## Ba1 Bi2 Cr2 O12 Sr3 [No. 1]
ML-r2SCAN+U results
modulus of elasticity in shear: 59 GPa

## 1L-InSe/antimony(01-12) interface
ML-r2SCAN+rVV10 results
work of separation without relaxation: 0.30 J m-2

## SnPtCu2 [Pmmn], (201) surface
an ML model of the study of adsorption in HSE06 (starting from r2SCAN's structures) results
HSE06 ΔE_ads(H): -0.41 eV

## Al4 Hg1 P1 S1 Sb3 [No. 160], (11-20) facet
ML-DFT-r2SCAN results
VBM depth below vacuum: 5.16 eV

## Rb4Hf5O12 [P-3]
ML-DFT-HSE06 results
predicted electronic band gap: 5.44 eV

## monolayer Bi2Se3 on Ir(111)
ML-r2SCAN+rVV10 results
work of separation without relaxation: 1.30 J m-2

## bismuth orthoborate [No. 33], single Bi ↔ B site swap, charge: 0
ML-DFT-r2SCAN results
site-exchange energy for two neighboring atoms: 2.79 eV

## strontium silicofluoride [No. 166]
ML-DFT-r2SCAN results
predicted electronic band gap: 7.71 eV